Surrogate-model predictions

Within estimated r²SCAN+rVV10, a Pm-3m TiRu(100)/Pm-3m ScPt3(111) junction is found to have an ideal work of separation of 4.55 J m⁻².
an Im-3m Na(110)/P4_2/mnm IrO2(110) junction was studied in estimated r²SCAN+rVV10, where its ideal work of separation equals 2.48 J m⁻².
Within estimated r²SCAN+rVV10, a P-3m1 Ta2C(01-11)/Pm-3m ErMg(110) junction is found to have an ideal work of separation of 2.83 J m⁻².
Within estimated r²SCAN+rVV10, a Pm-3m NdCd(100)/P-6m2 WC(10-10) junction is found to have an ideal work of separation of 3.5 J m⁻².
Within estimated r²SCAN+rVV10, a P2_1/c MoO2(10-1)/P4/mcc NbTe4(111) junction is found to have an ideal work of separation of 0.43 J m⁻².
Within estimated r²SCAN+rVV10, a Pm-3m Ti3AlN(110)/P3_121 BaZnO2(01-12) junction (remark: this method failed a lab check: work of separation) is found to have an ideal work of separation of 2.82 J m⁻².
a Fd-3m ZrW2(111)/Pm-3m ZrIr3(111) junction was studied in estimated r²SCAN+rVV10, where its ideal work of separation equals 5.86 J m⁻².
Fm-3m Fe3Si(100) on I4/mmm ZrH2(101) was studied in estimated r²SCAN+rVV10, where its ideal work of separation equals 2.96 J m⁻².
Within estimated r²SCAN+rVV10, a Fddd SrN6(011)/Imma BaPbO3(001) junction is found to have an ideal work of separation of 1.07 J m⁻².
an I4_1/amd NbBO4(110)/I4_1/amd TiO2(101) junction was studied in estimated r²SCAN+rVV10, where its ideal work of separation equals 0.56 J m⁻².
Fm-3m Co(110) on I4/mcm Zr2Ni(211) was studied in estimated r²SCAN+rVV10, where its ideal work of separation equals 4.55 J m⁻².
a Fddd TiGe2(001)/Fd-3m LiGa(111) junction was studied in estimated r²SCAN+rVV10, where its ideal work of separation equals 1.26 J m⁻².
an I4/mmm Pa(101)/R-3m B6O(10-11) junction was studied in estimated r²SCAN+rVV10 (remark: this method failed a lab check: work of separation), where its ideal work of separation equals 4.37 J m⁻².
Within estimated r²SCAN+rVV10, a Fm-3m MnO(100)/I-43m Ca4Al6O13(100) junction is found to have an ideal work of separation of 1.32 J m⁻².
a P6_3/mmc ZrNi3(0001)/P6/mmm TaB2(0001) junction was studied in estimated r²SCAN+rVV10, where its ideal work of separation equals 4.82 J m⁻².
Within estimated r²SCAN+rVV10, P63/mmc Ru(0001) on Pnma Ir2Si(001) is found to have an ideal work of separation of 4.3 J m⁻².